Values estimated by a neural network for known or invented materials (not simulated directly)

Calculations on a film of hexagonal MoS$_2$ (0001) on InSe (0001) (P6$_3$/mmc) with ML-r²SCAN+rVV10 with HSE06 band edges yield a valence offset (film less substrate) of -0.01 eV.
Calculations on the (110) surface of Y$_2$Ag$_3$MgSe$_6$ in C2/m with ML-r²SCAN yield a work function of 5.56 eV.
With ML-r²SCAN, we obtain for the (110) surface of Cu$_4$AuBi in F$\bar{4}$3m a work function of 4.37 eV.
Calculations on CdBe$_3$Se$_4$ in R3m with ML-r²SCAN yield a formation energy of -0.82 eV per atom.